# A fitted model's guesses for known or invented materials (not first-principles results)

| compound | space group | system | functional | E_vac − E_F [eV] |
|---|---|---|---|---|
| Sc4Pt3Ni | P4/mmm | (101) surface | ML-r2SCAN | 3.39 |
| LaCuAs2 | P4/nmm | (001) surface | ML-r2SCAN | 4.96 |
| Y4CN (31-1) surface | C2/m | - | ML-r2SCAN | 2.83 |
| Pd6Au5Bi (112) surface | Immm | - | ML-r2SCAN | 4.88 |